# Properties predicted by machine learning for known or invented materials

## Ti3Se4(10-10) (P6_3/m)/MgMoN2(10-12) (P6_3/mmc) contact
ML-r2SCAN+rVV10 with HSE06 band edges results
remark: this method failed a lab check
electron injection barrier: 1.04 eV

## CsSr2Nb3O10 [P4/mmm]
ML-r2SCAN results
remark: without LO-TO splitting
highest phonon wavenumber at q = 0 (without LO–TO splitting): 909 cm-1

## FeI homobilayer
ML-r2SCAN+rVV10 results
remark: this method failed a lab check
W_sep: 0.251 J m-2

## Rb2V2HgI6Cl3 [R-3m]
ML-r2SCAN+U+rVV10 results
estimated band-gap energy: 0.00 eV

## Zr3Ta5C6N3 [P-31m], (0001) surface
ML-r2SCAN results
E_surf: 1.33 J m-2

## BaHf(BO3)2(0001) [R-3c], from the bulk band edges
ML-r2SCAN results
E_vac − E_VBM: 4.39 eV

## Fm-3m Au(111) on P42/mnm MgSb2O6(100)
ML-r2SCAN+rVV10 results
remark: this method failed a lab check
ideal work of separation: 0.76 J m-2

## rhenium(0001) on top of scheelite-type hafnium germanate (001)
ML-r2SCAN+rVV10 with HSE06 band edges results
electron injection barrier: 2.11 eV

## amorphous hafnium oxide with a largely disordered Pb3Zr overlayer
ML-r2SCAN results
remark: a learned potential made the glass
rigid work of separation: 1.22 J m-2

## amorphous HoLuO3 on 4H-SiC
ML-r2SCAN with hybrid band edges results
remark: a learned potential made the glass; this method failed a lab check; 4f levels left out
conduction band offset (CBO, barrier for electrons): -0.10 eV

## ML titanium trisulfide/platinum(100) interface
ML-r2SCAN+rVV10 results
unrelaxed W_sep: 2.16 J m-2

## CsKNi(CN)4 [C2/c], neutral N vacancy, N-rich
ML-r2SCAN results
ΔE_f: 2.73 eV

## sinoite (disilicon dinitride oxide), P substituting for Si
ML-PBE0 results
remark: further charges may be stable
charge-state transition level (+/0) referenced to the VBM: 5.38 eV

## β-Al0.25In0.25Ga1.5O3/β-Al1.25In0.5Ga0.25O3 on β-Al1.25Ga0.75O3(001)
an ML model of a dielectric-dependent hybrid + SOC results
remark: this method failed a lab check
valence band offset of β-Al0.25In0.25Ga1.5O3 with respect to β-Al1.25In0.5Ga0.25O3: 0.08 eV

## Zr3ScN4(100) [Pm-3m]
ML-r2SCAN results
E_surf: 1.57 J m-2

## La4Sc4Ga(001) [C2/m]
ML-r2SCAN results
work function: 2.94 eV

## ML bismuth oxybromide/ruthenium(10-10) interface
ML-r2SCAN+rVV10 results
unrelaxed W_sep: 0.71 J m-2

## Y4BeS2(10-12) [P6_3/mcm]
ML-r2SCAN results
E_surf: 0.97 J m-2

## Ba3Si on amorphous HfO2
ML-r2SCAN results
remark: a learned potential made the glass
rigid work of separation: 2.40 J m-2

## nickel-tantalum-tungsten-cobalt glass (69 at.% Ni, 22 at.% Ta, 7 at.% W and 2 at.% Co)
ML-r2SCAN results
remark: a learned potential made the glass; the modulus is about 15% above a fully relaxed glass's
elastic modulus (E): 151 GPa

## Pm-3m Ca3BiN(110) on F-43m AlSb(110)
ML-r2SCAN+rVV10 results
remark: this method failed a lab check
ideal work of separation: 0.77 J m-2

## Ag2Sc2GeO6 [P1]
ML-r2SCAN results
estimated band-gap energy: 1.74 eV

## ScNi2Ga–AlGaN2(10-10) interface
ML-r2SCAN results
interface energy per unit area: 0.29 J m-2

## amorphous silicon-arsenic-tellurium (53 at.% Si, 43 at.% As and 4 at.% Te)
ML-r2SCAN+rVV10 results
remark: a learned potential made the glass
elastic modulus (E): 60 GPa

## SrCd2Br6·8H2O [P2_12_12]
ML-r2SCAN+rVV10 results
electron effective mass: 0.41 m0

## Sc5Ir3(321) [P4/ncc]
ML-r2SCAN results
work function: 3.34 eV

## amorphous Hf41Sr39Si20 oxide
ML-r2SCAN results
remark: a learned potential made the glass
static relative permittivity ε_r: 12.8

## Ni3Al7O13I [F-43c]
ML-r2SCAN+U results
remark: without LO-TO splitting
highest phonon wavenumber at q = 0 (without LO–TO splitting): 858 cm-1

## K4Mg3O6 [C2/m]
ML-r2SCAN results
estimated band-gap energy: 2.86 eV

## Mg [I4/mmm], dilute Ru solute
ML-r2SCAN results
E_sol relative to the pure solute element: 0.17 eV

## Zn15PdSn8O32 [P-1]
ML-r2SCAN results
hole effective mass: 8.6 m0

## TiAlN2(110) (P4/mmm) [rock salt (100)] on Bi12GeO20(100) (I23)
ML-r2SCAN+rVV10 results
remark: this method failed a lab check
ideal work of separation: 1.92 J m-2